According to ML-HSEsol, Dy2In2W3CrO16 (P1) has a formation enthalpy of -2.45 eV atom⁻¹. According to ML-r²SCAN, Sc6Rh8Hg3 (P4/mmm) has an estimated band gap E_g of 0.00 eV. At the ML-r2SCAN+rVV10 with HSE06 band edges level, a Mg interstitial in ordered Hg0.25Mg0.75Te (Pmn21) (remark: further charges may be stable) shows a (1+/0) thermodynamic transition level above the valence band edge of 1.78 eV. According to ML-HSE, FrKTi4V6O24 (R-3c) has an estimated band gap E_g of 3.81 eV.